Surrogate-model predictions

MgO (100) with a GeSb2Te4 (0001) overlayer by ML-predicted r2SCAN+rVV10 => work per unit area to separate the interface into two free surfaces 0.3 J m-2
R-3c GaF3(01-12) on R-3 BiI3(01-12) by ML-predicted r2SCAN+rVV10 => work per unit area to separate the interface into two free surfaces 0.25 J m-2